Values estimated by a neural network for real and hypothetical materials:

ML-DFT (r2SCAN) gives a LaYAgZn(311) slab (F$\bar{4}$3m, no. 216) a WF of 3.04 eV.
ML-DFT (r2SCAN) gives a ScTiCN(110) slab (P4/nmm, no. 129) a WF of 3.95 eV.